Machine-learning estimates for known or invented materials (not calculations):

We ran ML-r2SCAN+rVV10 with HSE06 band edges on orthorhombic ScAlO₃(100) covered by rock-salt TbAs(100) (remark: this method failed a lab check; 4f levels left out) and found that its electron barrier height is 2.4 eV.
When monoclinic TiS₃(10-1) on rock-salt MgO(100) is calculated with ML-r2SCAN+rVV10 (remark: this method failed a lab check), the work of separation W_sep is 0.4 J/m2.
When a Ta₃Mo/a-Al₂O₃ stack is calculated with ML-r2SCAN (remark: a learned potential made the glass; this method failed a lab check), the effective work function (EWF) is 3.9 eV.
When amorphous Ta51Fe49 oxide is calculated with ML-r2SCAN with HSE06's shift (remark: a learned potential made the glass; this method failed a lab check), the predicted Tauc gap is 4.3 eV.
We ran ML-r2SCAN on Cu₂Fe₄Sr₃As₆ in #221 and found that its formation energy from the elements is -0.6 eV atom⁻¹.
When the Ga₆KSb₇ (001) surface in #4 is calculated with ML-r2SCAN+rVV10, the surface energy is 0.5 J/m2.
We ran ML-r2SCAN+rVV10 with HSE06 band edges on orthorhombic GeAsSe(001) covered by kagome CoSn(0001) (remark: this method failed a lab check) and found that its electron barrier height is 1.1 eV.
We ran ML-r2SCAN on Mo₂Ca₃Sr₃O₁₂ in #122 and found that its electronic dielectric permittivity ε_el (r2SCAN meta-GGA) is 3.9.
When a K atom occupying a Ba lattice site (KBa) in beta-ZrBaF₆ is calculated with ML-r2SCAN with HSE06 band edges (remark: further charges may be stable), the acceptor ionization energy (-/0) is 2.3 eV.
We ran ML-HSE06 on MnC₂O₆ in #14 and found that its ε_∞ is 4.1.
When a Nb atom occupying a Ga lattice site (NbGa) in Ga₄SrBaO₈ in #162 is calculated with ML-HSE06 (remark: further charges may be stable), the (0/+) level relative to the valence band maximum is 4.3 eV.
When amorphous 46Al₂O₃·32.1SrO·21.9SiO₂ is calculated with an ML model of a learned potential, the density (d) is 3.2 g cm⁻³.
We ran ML-r2SCAN+rVV10 on Ge₁₄H₁₅RuO₅ in #1 and found that its m_e* is 4 m₀.
We ran ML-r2SCAN+rVV10 with HSE06 band edges on rhombohedral Sb₂Te₃(0001) covered by L12 CuAu₃(110) (remark: this method failed a lab check) and found that its electron barrier height is -0.2 eV.
When In0.3125Ga0.6875N/Mg0.3125Zn0.6875O on AlN(0001) is calculated with ML-HSE06+SOC (remark: this method failed a lab check), the E_c(Mg₀.₃₁₂₅Zn₀.₆₈₇₅O) - E_c(In₀.₃₁₂₅Ga₀.₆₈₇₅N) is 0.9 eV.
When amorphous B70Si22N8 at 2.592 g/cm³ is calculated with ML-r2SCAN+rVV10 (remark: a learned potential made the glass), the elastic modulus is 262 GPa.